Surrogate-model predictions

Within ML-estimated HSE06, the Si_Hf substitutional defect paired with the Co interstitial at nearest-neighbour distance in monoclinic HfO2 [P21/c] (remark: shallow levels aren't counted) is found to have a location of ε(+1/0) above the valence band edge of 3.96 eV.
Within ML-estimated HSE06, the Mo_Ga-Si_Ga pair in zinc-blende GaAs (remark: shallow levels aren't counted) is found to have a +1/0 level relative to the VBM of 0.89 eV.